Estimates, from a fitted model

ML-estimated bulk modulus K [gigapascals]:
ytterbium(III) hydride [P6_3/m]: 53
Co2AlN: 215
Rb3NaLa2O6 [C2/m]: 56
Mn2.43Fe0.47Ca0.12Al1.98Si3S6O6: 75
TmAlPd: 106
Mo3Sb4.1Te2.9: 97
Eu6Mo2Cl6O9: 63
V0.94W0.06: 177
Eu2Te3: 42.0
SbP4HO12: 35.2
CsBiSN: 24.8
Sr4Ni3O10: 122
HSrBr3: 20.3
Nb2.25Co0.75Sn0.9: 173
Er2Ge4CN6 [P2_1/c]: 117
As4H4NO6Cl: 25.0
Mn2In: 92
Mg0.49Cr0.0386Fe0.4444Ti0.027O: 161
GdSb0.9N0.1: 66
barium monofluoride [Fm-3m]: 45.8
LaSc2: 43.4
In0.97Al0.03As: 59
TaP12Os2 [Pbcn]: 166
Sr6EuMn3W4O22: 127
europous sulfate [I4_1/a]: 80
RbMn2B4H17: 19.2
Cd2Si [Fm-3m]: 63
Fe3P0.37S0.63: 146
Sc6O: 76
Sr2BeP2 [P6_3/mmc]: 54
Cr0.93Fe0.07: 177
LaFeF6: 60